U₂Al₃Mo₃IrPt in R-3m by ML-r2SCAN → color coordinate L* 79.8
RbAg₃Al₂ in P6/mmm by ML-r2SCAN → color coordinate L* 83.0
Mn₂PdAuN in P4/mmm by ML-r2SCAN → color coordinate L* 75.5
YTe₂ in Immm by ML-r²SCAN+rVV10 → color coordinate L* 60.1
Ca₂ZrH₆ in C2/m by ML-r2SCAN → color coordinate L* 52.7
TmHf₄CoP₂Au₄ in P4mm by ML-r2SCAN → color coordinate L* 73.4
Ac₆AgP₅ in C2/m by ML-r²SCAN+rVV10 → color coordinate L* 60.3
Ba2PdRh3Ga4 in P-4m2 by ML-r2SCAN → color coordinate L* 79.8